| compound | symmetry | case | method | remark | result |
|---|---|---|---|---|---|
| Ag2TaTl2Se6 | R32, No. 155 | - | ML-r²SCAN+rVV10, from the Fermi surface | - | mean plasma frequency 1.90 eV |
| Ir3Ni | Pm-3n | (100) surface | ML-r2SCAN | - | work function 5.29 eV |
| La4Si2O7Se3 | I41/amd | - | ML-r2SCAN | - | electronic permittivity 5.21 |
| SnIn2CdAs4 | I-42m, No. 121 | Sn_In | ML-r²SCAN+rVV10 with HSE06 band edges | further charges may be stable | transition level above valence band (+1/0) 0.36 eV |
| Bi2SrO6 | P-31m, No. 162 | C_Bi | ML-r²SCAN with HSE06 band edges | further charges may be stable | transition level above valence band (0/-1) 1.92 eV |
| Zn9Mg5SiS16 | P21/m, No. 11 | magnesium diffusion via vacancies, ion charge: 2, path: the easiest | ML-HSE06 on a learned potential's paths | - | migration barrier 1.03 eV |
| BeZn3O4 | I-42m, No. 121 | Nd_Zn | an ML model of the study of a defect (r²SCAN, against HSE06's band edges) | further charges may be stable | defect's formation energy in mid-gap, under the growth that favours it 0.70 eV |
| ZnY2Ge3 | Pnma, No. 62 | - | ML-r2SCAN | - | predicted band gap 0.00 eV |
| LaSn on HfO2, interfacial oxygen 7 nm⁻² | - | - | ML-r2SCAN | a learned potential made the glass | unrelaxed work of separation 3.19 J/m² |
| SrCu2SiTe4 | Pc, No. 7 | (010) surface | ML-r²SCAN+rVV10 | - | ionization energy 4.72 eV |
| TiN(001) on CaWO4(112) (scheelite structure) | - | - | ML-r²SCAN+rVV10 with HSE06 band edges | - | electron barrier 0.61 eV |
| Mn4ZnF10 | R-3m, No. 166 | - | ML-r²SCAN+U | - | mean electron mass 0.52 m_e |
| Mo6H7BrN2O3Pb | P21/c, No. 14 | (010) surface, from the bulk band edges | ML-HSE06 | - | ionization energy 4.49 eV |
| β-Al1.5Ga0.5O3/β-Al1.5In0.5O3 on β-Ga2O3(001) | - | - | an ML model of a dielectric-dependent hybrid+SOC | this method failed a lab check | electron barrier from the first layer into the second -0.44 eV |
| CsSCN (cesium thiocyanate) | Pbcm, No. 57 | - | ML-r2SCAN | - | hole mass 3.5 m_e |
| MgCd2H5F | P2/m | - | ML-r2SCAN | - | electronic permittivity by r2SCAN 4.04 |